Surrogate-model predictions

* zinc-blende SiGe (F-43m), substitutional Sb on the Si sublattice next to a F_i interstitial, an ordered alloy: ML-HSE06 pair binding energy (Sb_Si(+1) + F_i(+1) → Sb_Si–F_i(+2)) -0.32 eV
* m-ZrO2, In on Zr's site next to interstitial Li: estimated HSE06 binding energy for In_Zr(0) + Li_i(+1) → In_Zr–Li_i(+1) 0.26 eV
* BeO, Be-site P with an adjacent Be vacancy carrying total charge -1, wurtzite: surrogate r2SCAN migration energy 2.73 eV
* cubic GaAs, nearest-neighbor pair of an extra, interstitial K atom and Ta replacing a Ga atom: ML-predicted HSE06 binding energy (positive if they attract) (Ta_Ga(+1) + K_i(+1) → Ta_Ga–K_i(+2)) -0.16 eV